According to ML-r²SCAN+rVV10 with HSE06 band edges, P42/mnm CoGa3(001) on Pnma Ca2Si(001) (remark: this method failed a lab check) has a hole Schottky barrier of 0.13 eV. At the ML-r²SCAN+rVV10 with HSE06 band edges level, a film of Pd(110) (Fm-3m) on SbI<sub>3</sub>(10-11) (R-3) (remark: this method failed a lab check) shows a hole Schottky barrier of 1.17 eV. At the ML-r²SCAN+rVV10 with HSE06 band edges level, a film of CuAl<sub>2</sub>(211) (I4/mcm) on GeSb<sub>2</sub>Te<sub>4</sub>(0001) (R-3m) (remark: this method failed a lab check) shows a hole Schottky barrier of 0.29 eV. At the ML-r²SCAN+rVV10 with HSE06 band edges level, Fm-3m ScS(100) on Pnma YCuS2(100) (remark: this method failed a lab check) shows a hole Schottky barrier of 2.33 eV. According to ML-r²SCAN+rVV10 with HSE06 band edges, a film of TiSi<sub>2</sub>(010) (Cmcm) on AlGaN<sub>2</sub>(100) (Pmc2<sub>1</sub>) [wurtzite (11-20)] (remark: this method failed a lab check) has a hole Schottky barrier of 2.87 eV. According to ML-r²SCAN+rVV10 with HSE06 band edges, a film of YSi<sub>2</sub>(11-20) (P6/mmm) on MgF<sub>2</sub>(101) (P4<sub>2</sub>/mnm), fit 2 (remark: this method failed a lab check) has a hole Schottky barrier of 7.11 eV. At the ML-r²SCAN+rVV10 with HSE06 band edges level, a film of Mn<sub>3</sub>Ga(001) (I4/mmm) on AlN(10-10) (P6<sub>3</sub>mc) (remark: this method failed a lab check) shows a hole Schottky barrier of 2.97 eV. At the ML-r²SCAN+rVV10 with HSE06 band edges level, a film of Cu(100) (Fm-3m) on La<sub>4</sub>O<sub>4</sub>S<sub>3</sub>(110) (Amm2), fit 2 (remark: this method failed a lab check) shows a hole Schottky barrier of 1.98 eV. According to ML-r²SCAN+rVV10 with HSE06 band edges, a film of IrO<sub>2</sub>(101) (P4<sub>2</sub>/mnm) on InVO<sub>4</sub>(011) (Cmcm) (remark: this method failed a lab check) has a hole Schottky barrier of 3.00 eV. According to ML-r²SCAN+rVV10 with HSE06 band edges, P63/mmc Zn(0001) on Fd-3m C(100) (remark: this method failed a lab check) has a hole Schottky barrier of 0.99 eV. At the ML-r²SCAN+rVV10 with HSE06 band edges level, a film of Ag(111) (Fm-3m) on MnTe(10-12) (P6<sub>3</sub>/mmc), fit 2 (remark: this method failed a lab check) shows a hole Schottky barrier of 0.43 eV. At the ML-r²SCAN+rVV10 with HSE06 band edges level, Fm-3m La(111) on P41212 TeO2(100) (remark: this method failed a lab check) shows a hole Schottky barrier of 2.80 eV.